HoMoO4H (space group P2_1/c), temp. 300 K
functional: ML-r²SCAN
isotopically pure lattice thermal conductivity: 4.3 W/m-K

Zn2GeF8 (space group C2/m), at 300 K
functional: ML-r²SCAN
isotopically pure lattice thermal conductivity: 3.5 W/m-K

yttrium arsenate (YAsO4) (space group I4_1/a), temp. 300 K
functional: ML-r²SCAN
isotopically pure lattice thermal conductivity: 11.2 W/m-K

Mg2CdZn2Se5 (space group C2), temperature: 300
functional: ML-r²SCAN
direction-averaged phonon thermal conductivity of the isotopically pure crystal at 300 K from the Boltzmann transport equation with r2SCAN: 7.0 W/m-K

barium metaniobate (BaNb2O6) (space group Pbam), temp. 300 K
functional: ML-r²SCAN
isotopically pure lattice thermal conductivity: 3.6 W/m-K

Ba3GeO5 (space group I4_1md)
functional: ML-r²SCAN
direction-averaged phonon thermal conductivity of the isotopically pure crystal at 300 K from the Boltzmann transport equation with r2SCAN: 1.08 W/m-K

Ca2B2MoP6N15 (space group P2_1/c), temp. 300 K
functional: ML-r²SCAN
isotopically pure lattice thermal conductivity: 5.2 W/m-K

ZnIn2GeP4 (space group I-42m), temperature: 300
functional: ML-r²SCAN
direction-averaged phonon thermal conductivity of the isotopically pure crystal at 300 K from the Boltzmann transport equation with r2SCAN: 35 W/m-K